Surrogate-model predictions

Within ML-HSE06, interstitial H beside substitutional Ga on the Si sublattice in zircon, ZrSiO4 (remark: shallow levels aren't counted) is found to have a 0/-2 ionization level above the VBM of 5.19 eV. Within surrogate HSE06, interstitial O as a nearest neighbour of interstitial K in 4H-SiC (remark: shallow levels aren't counted) is found to have a +1/-1 level, VBM-referenced of 2.11 eV. One N atom in an interstitial position and Mg on the Al sublattice side by side in 2H-AlN was studied in ML-HSE06 (remark: shallow levels aren't counted), where its position of the -2/-4 level above the VBM equals 5.42 eV. The nearest-neighbour configuration of the Na-on-Ga substitution and the Ga monovacancy in monoclinic Ga2O3 was studied in ML-predicted HSE06 (remark: shallow levels aren't counted), where its ε(-4/-5) − E_V equals 2.88 eV. B on Hf's site next to S on O's site in HfO2 [Pca21] was studied in ML-HSE06 (remark: shallow levels aren't counted), where its ε(+7/+5) above the valence band maximum equals 0.63 eV. Within ML-HSE06, the Ag_Mg-C_Mg complex in rock-salt MgO (remark: shallow levels aren't counted) is found to have a -1/-2 charge-state transition energy above the VBM of 5.8 eV. The La_W-Zn_W complex in 2H-WS2 [P63/mmc] was studied in surrogate HSE06 (remark: shallow levels aren't counted), where its -1/-2 thermodynamic level (from VBM) equals 0.78 eV. Within ML-estimated HSE06, a vacancy of N next to interstitial Co in bulk hexagonal BN (remark: shallow levels aren't counted) is found to have an energy of the -1/-2 transition above the valence band top of 5.49 eV. The first-neighbour pair formed by P at a site normally held by O and the Ta_Hf substitutional defect in HfZrO4 [Pc] (an ordered alloy) was studied in ML-predicted HSE06 (remark: shallow levels aren't counted), where its transition level above valence band (0/-1) equals 4.83 eV. Within ML-predicted HSE06, a nearest-neighbor pair of a Te atom occupying an O site and a Sb_Ge substitution in rutile GeO2 [P42/mnm] (remark: shallow levels aren't counted) is found to have a +3/+2 level relative to the VBM of 0.82 eV. A Ge atom occupying a Si site paired with Zn substituting for Si in α-quartz SiO2 was studied in ML-predicted HSE06 (remark: shallow levels aren't counted), where its +1/0 charge-state transition energy above the VBM equals 0.51 eV. The As_Be-B_Be pair in wurtzite BeO was studied in ML-predicted HSE06 (remark: shallow levels aren't counted), where its 0/-2 ionization level above the VBM equals 7.51 eV. The nearest-neighbour configuration of an extra Na atom between lattice sites and interstitial Li in zinc-blende SiGe [F-43m] (an ordered alloy) was studied in ML-estimated HSE06 (remark: shallow levels aren't counted), where its location of ε(+2/0) above the valence band edge equals 0.92 eV. Within estimated HSE06, the As vacancy with Hf substituting for Ga as its nearest neighbour in zinc-blende GaAs (remark: shallow levels aren't counted) is found to have a transition level above valence band (+2/0) of 0.43 eV. Within estimated HSE06, the Zn_Ga-Mn_i pair in wurtzite GaN [P63mc] (remark: shallow levels aren't counted) is found to have a ε(+1/0) referenced to the valence band edge of 2.23 eV. Within estimated HSE06, the nearest-neighbour pair of Zn occupying one La site and Cl on the O sublattice in hexagonal La2O3 (remark: shallow levels aren't counted) is found to have a thermodynamic +4/+2 level above the valence band of 0.49 eV.